## Sr2TiB2O7 (Pmm2)
ML-DFT-HSE06 results
ion-clamped dielectric constant: 3.16

## SrSi2B2O8 (Pnma)
ML-DFT-r2SCAN results
ion-clamped dielectric constant: 2.68

## Ba2Ag2TiSe5 (C2/m)
ML-r²SCAN and r²SCAN+rVV10 results
ion-clamped dielectric constant: 10.5

## langasite-type Sr3Ga3NbSi2O14
ML-DFT-r2SCAN results
ion-clamped dielectric constant: 3.32

## Y5Ga2O12 (P2)
ML-DFT-HSE06 results
ion-clamped dielectric constant: 4.14

## CuZn3O(SbO4)2 (C2/m)
ML-DFT-HSE06 results
ion-clamped dielectric constant: 3.96

## ordered Sr0.25Ca0.75TiO2F2 (P-1)
ML-r²SCANh results
ion-clamped dielectric constant: 3.39

## TlAsSe2 (P-1)
ML-r²SCAN and r²SCAN+rVV10 results
ion-clamped dielectric constant: 9.9

## CaO2 (P63/m)
ML-DFT-HSE06 results
ion-clamped dielectric constant: 2.76

## AgAlSnS4 (I-4)
ML-DFT-r2SCAN results
high-frequency dielectric constant ε∞ (r2SCAN): 5.50

## Sr2Cu2CoO2Se2 (I4/mmm)
ML-r²SCAN and PBEsol+U results
ion-clamped dielectric constant: 7.79

## AgBi2S3Br (R3m)
ML-DFT-r2SCAN results
ion-clamped dielectric constant: 9.7

## Cu2CdSiSe4 (I-4)
ML-DFT-r2SCAN results
high-frequency dielectric constant ε∞ (r2SCAN): 8.5

## SrLuAgS3 (C2/m)
ML-DFT-r2SCAN results
high-frequency dielectric constant ε∞ (r2SCAN): 6.07

## CoMnSc2O6 (P21/c)
ML-r²SCAN+U and HSE06 results
ion-clamped dielectric constant: 5.63

## PbSO3 (Pnma)
ML-DFT-r2SCAN results
ion-clamped dielectric constant: 4.15